# Machine-learning estimates for known or invented materials (not simulated directly)

Sn$_6$Ir$_7$Fe$_4$ (#36); ML-r²SCAN; E$_f$: -0.10 eV per atom
MgRh in contact with GaN(10$\bar{1}$0); ML-r²SCAN with HSE06 band edges (remark: this method failed a lab check); electron Schottky barrier: 1.44 eV
SnGeSiS$_6$ (#14), Sn vacancy defect (Vac$_{\mathrm{Sn}}$), growth conditions giving the lowest defect formation energy; ML-r²SCAN with HSE06 band edges (remark: further charges may be stable); defect formation energy E^f for a mid-gap Fermi level: 1.84 eV
Pnma PdSi(011) on P4mm PbTiO3(100); ML-r²SCAN+rVV10 with HSE06 band edges (remark: this method failed a lab check); electron Schottky barrier: 0.28 eV
Ca3Rh4Sn4 (P4/nmm); ML-r²SCAN; plasma frequency: 3.05 eV
Ti5Si2Mo5 (P3m1); ML-r²SCAN; predicted band gap E$_g$: 0.00 eV
(12$\bar{1}$)-oriented InMoAsW$_2$Se$_7$ surface (#2), from the bulk band edges; ML-HSE06; IP: 5.21 eV
amorphous Ga0.6Si0.4O1.7 on SiGe; ML-r²SCAN with hybrid band edges (remark: a learned potential made the glass; this method failed a lab check); conduction band offset (barrier for electrons): 0.90 eV
P2$_1$/c La$_2$SiO$_5$(100) covered by P4$_2$/mnm MgF$_2$(110); ML-r²SCAN+rVV10 with HSE06 band edges; valence band offset ΔE$_v$ (positive if lower in the substrate): -3.35 eV
InP$_{0.8125}$As$_{0.1875}$/Cd$_{0.9375}$Hg$_{0.0625}$S heterostructure on GaSb(001); ML-HSE06 + SOC (remark: this method failed a lab check); valence band offset ΔE$_v$ (positive if lower in the second layer): 0.84 eV
Y$_2$RbCsS$_4$ (#187); ML-r²SCAN (remark: without LO-TO splitting); highest Γ-point phonon frequency: 306 cm⁻¹
half-Heusler RhZrSb, N-for-Sb substitution (N$_{\mathrm{Sb}}$); ML-HSE06 (remark: further charges may be stable); donor level (1+/0) above E$_v$: 0.21 eV
amorphous 54ZnO–35GeO$_2$–11SiO$_2$ (mol%); ML-r²SCAN+rVV10 (remark: a learned potential made the glass); material density: 4.67 g/cm³
(010)-oriented C$_6$H$_6$BrCuNO$_4$ surface (#14); ML-r²SCAN+rVV10; surface formation energy: 0.22 J/m^2
amorphous Si$_{0.88}$Hf$_{0.12}$O$_{0.706}$N$_{0.863}$; ML-r²SCAN (remark: a learned potential made the glass); static dielectric constant ε$_0$: 7.9
LiLaTeSe4 (Fd-3m); ML-r²SCAN (remark: without LO-TO splitting); highest Γ-point phonon frequency: 249 cm⁻¹